At the ML-r2SCAN+rVV10 level, amorphous 43.5Ta2O5-47.3TiO2-9.2Sc2O3 (mol%) (remark: a learned potential made the glass) shows a formation energy per atom of -3.19 eV/atom. At the ML-r2SCAN+rVV10 level, amorphous Ga35Zr35Nb20Ni10 oxide (remark: a learned potential made the glass) shows a formation energy per atom of -2.82 eV/atom. At the ML-r2SCAN+rVV10 level, a-Si0.61Ba0.27Al0.07Ge0.05O1.297N0.266 (remark: a learned potential made the glass) shows a formation energy per atom of -2.72 eV/atom. At the ML-r2SCAN+rVV10 level, amorphous 83In2O3-17P2O5 (mol%) (remark: a learned potential made the glass) shows a formation energy per atom of -1.96 eV/atom. According to ML-r2SCAN+rVV10, a-NbO1.198N0.868 (remark: a learned potential made the glass) has a formation energy per atom of -2.09 eV/atom. According to ML-r2SCAN+rVV10, amorphous 83.7SiO2-8.1Na2O-8.1K2O (mol%) (remark: a learned potential made the glass) has a formation energy per atom of -2.85 eV/atom. According to ML-r2SCAN+rVV10, amorphous 79.5SiO2-13.9P2O5-6.6Al2O3 (mol%) (remark: a learned potential made the glass) has a formation energy per atom of -2.82 eV/atom. According to ML-DFT-r2SCAN, a-W59Al27N9Hf5 (remark: a learned potential made the glass) has a formation energy per atom of 0.08 eV/atom. At the ML-r2SCAN+rVV10 level, a-Si0.64Zr0.36O0.211N1.193 (remark: a learned potential made the glass) shows a formation energy per atom of -1.55 eV/atom. At the ML-r2SCAN+rVV10 level, amorphous 50.4In2O3-27.1GeO2-22.6ZnO (mol%) (remark: a learned potential made the glass) shows a formation energy per atom of -1.75 eV/atom. According to ML-r2SCAN+rVV10, amorphous 31.9Ga2O3-23.3Al2O3-17.2B2O3-27.6SnO2 (mol%) (remark: a learned potential made the glass) has a formation energy per atom of -2.34 eV/atom. At the ML-DFT-r2SCAN level, amorphous Ta81B19 (remark: a learned potential made the glass) shows a formation energy per atom of -0.05 eV/atom.